Estimates for ideal, clean interfaces

Formula, Theory, Remark, Result
P63/mmc Be(0001) on Pnma CuSbS2(001), ML-r2SCAN+rVV10, this method failed a lab check: work of separation, work of separation per unit area 0.88 J/m2
VP(10-10) covered by CoGa(110), ML-r2SCAN+rVV10, -, work of separation per unit area 2.84 J/m2
WN(0001) covered by PtSe2(0001), ML-r2SCAN+rVV10, -, work of separation per unit area 1.95 J/m2
IrSi(101) covered by TbTe(100), ML-r2SCAN+rVV10, -, work of separation per unit area 1.81 J/m2
P63/mmc Sc2O2S(0001) on I41/amd TbVO4(100), ML-r2SCAN+rVV10, -, work of separation per unit area 1.13 J/m2
Tm(10-10) covered by Mo3Si(100), ML-r2SCAN+rVV10, -, work of separation per unit area 3.47 J/m2
Zr(0001) in contact with ZnF2(110), ML-r2SCAN+rVV10, this method failed a lab check: a work of adhesion's change between two substrates, interface separation energy 1.8 J/m2
K2S(111) covered by LaZn5(0001), ML-r2SCAN+rVV10, this method failed a lab check: work of separation, work of separation per unit area 0.75 J/m2
GaAs(100) covered by MnPd(101), ML-r2SCAN+rVV10, this method failed a lab check: work of separation, work of separation per unit area 2.17 J/m2
BaS3(100) covered by Ag2BaSnSe4(010), ML-r2SCAN+rVV10, -, work of separation per unit area 0.49 J/m2
Fd-3m YIr2(110) on P-6m2 ZrTe(10-10), ML-r2SCAN+rVV10, -, work of separation per unit area 2.09 J/m2
I4/mmm HfH2(112) on R-3m Bi(01-12), ML-r2SCAN+rVV10, -, work of separation per unit area 1.62 J/m2
Cu(001) on TiSi(001) (FeB structure), ML-r2SCAN+rVV10, "this method has passed no lab check, and failed one on pairs that react", interface separation energy 2.92 J/m2
Ir(100) covered by ZrN(100), ML-r2SCAN+rVV10, -, work of separation per unit area 3.89 J/m2
Fm-3m Li2Te(111) on P-3m1 MgO2H2(0001), ML-r2SCAN+rVV10, -, work of separation per unit area 0.34 J/m2
ScPt3(100) covered by Nb3B2(100), ML-r2SCAN+rVV10, -, work of separation per unit area 4.72 J/m2
P6/mmm TaB2(10-12) on I4/mcm Cr5B3(112), ML-r2SCAN+rVV10, -, work of separation per unit area 4.92 J/m2
Ta2Ni(110) covered by V3S(100), ML-r2SCAN+rVV10, -, work of separation per unit area 4.56 J/m2
P4/mbm Ta3B2(100) on F-43m BeSe(110), ML-r2SCAN+rVV10, this method failed a lab check: work of separation, work of separation per unit area 1.45 J/m2
Zn2V2O7(021) covered by TiIr3(110), ML-r2SCAN+rVV10, this method failed a lab check: work of separation, work of separation per unit area 2.35 J/m2
ZrTe2(0001) covered by Bi(0001), ML-r2SCAN+rVV10, -, work of separation per unit area 0.37 J/m2
P63/mmc Ho(10-10) on I41md NbAs(101), ML-r2SCAN+rVV10, -, work of separation per unit area 3.59 J/m2
Im-3m Ta(100) on I-42d AgAlSe2(101), ML-r2SCAN+rVV10, this method failed a lab check: work of separation, work of separation per unit area 2.59 J/m2
Bi4Si3O12(100) covered by TiSi2(010) (Cmcm), ML-r2SCAN+rVV10, this method failed a lab check: work of separation, work of separation per unit area 1.71 J/m2
RbF(100) covered by Co2Al9(001), ML-r2SCAN+rVV10, this method failed a lab check: work of separation, work of separation per unit area 0.57 J/m2
BaS3(001) covered by Na2HgO2(001), ML-r2SCAN+rVV10, -, work of separation per unit area 0.2 J/m2
MgRh2O4(111) covered by ZnSiN2(100), ML-r2SCAN+rVV10, -, work of separation per unit area 2.8 J/m2
P21212 Pd7Se4(010) on I4/mmm TiGa3(101), ML-r2SCAN+rVV10, -, work of separation per unit area 2.99 J/m2
ScF3(100) covered by Ca(110), ML-r2SCAN+rVV10, this method failed a lab check: work of separation, work of separation per unit area 0.95 J/m2
P42/nmc ZrO2(001) on C2/m ZnV2O6(10-1), ML-r2SCAN+rVV10, -, work of separation per unit area 0.91 J/m2
P63/mmc Ti3Al(10-10) on Fm-3m Au(111), ML-r2SCAN+rVV10, -, work of separation per unit area 3.73 J/m2
SrCN2(11-20) covered by CdSiAs2(110), ML-r2SCAN+rVV10, -, work of separation per unit area 0.84 J/m2